ML-DFT (r2SCAN) gives Sr3GeNiO6 (R-3c) an electronic contribution to the dielectric constant of 3.94.

ML-DFT (r2SCAN) gives Pd(SF3)2 (P21/c) an electronic contribution to the dielectric constant of 3.12.

ML-r²SCAN+U and HSE06 predicts that Sr6Y5TiCo3CuO21 (P21/c) has an electronic contribution to the dielectric constant of 4.43.

ML-DFT (r2SCAN) predicts that LuAgTe2 (P3m1) has an electronic contribution to the dielectric constant from r2SCAN of 8.8.

ML-hybrid DFT (HSE06) predicts that SmMg3P3 (P63/mmc) has an electronic contribution to the dielectric constant of 8.1.

ML-DFT (r2SCAN) predicts that Li4GeO5 (R-3) has an electronic contribution to the dielectric constant of 3.08.

ML-HSEsol predicts that TlHgAs3S6 (P21/c) has an electronic contribution to the dielectric constant of 6.88.

ML-hybrid DFT (HSE06) gives Rb2PbCr2O8 (R-3m) an electronic contribution to the dielectric constant of 3.48.